Estimated by a model fitted to DFT

## Mo$_3$B$_2$(201) [P4/mbm] covered by Ti$_3$InN(110) [Pm$\bar{3}$m]
ML-r2SCAN+rVV10 results
work per unit area to separate the interface into two free surfaces: 4.61 J/m^2

## CuZn(110) on strontium stannate (001)
ML-r2SCAN+rVV10 results
remark: this method failed a lab check: a work of adhesion's change between two substrates
reversible work per unit area to separate the interface into two free surfaces: 1.31 J/m^2